Q: What does ML-r²SCAN give for Ca2IrC (I-42d)?
A: The dip reflectance is 31 %.

Task: estimate the ML-r²SCAN+rVV10 result for S(ClO3)4 (P21/c).
Answer: E(VB) − E(VB−1) 0.00 eV

Task: estimate the ML-r²SCAN result for Ba2Ac6LaV2RuO20 (P-1).
Answer: estimated dE_g/d ln V 1.9 eV

Q: What does ML-r²SCAN shifted to the HSE06 gap give for Dy2ZrS5 (Pnma)?
A: The maximum theoretical PV efficiency for a 0.5-micrometer-thick absorber (direct absorption only) is 11 %.

Q: What does ML-HSE06 give for Hg2TiO4 (Fddd)?
A: The refractive index (RI) is 2.1.

Q: What does ML-r²SCAN give for SrAlF5 (C2/c) (T = 300 K)?
A: The four-phonon percentage of the total scattering rate of heat-carrying phonons is 25.

Task: estimate the ML-r²SCAN result for Ba3La2In8Au8 (P-1).
Answer: unscreened Drude ħω_p 3.1 eV

Q: What does ML-r²SCAN give for CuPdRhIn (F-43m)?
A: The reflectance dip wavelength is 526 nm.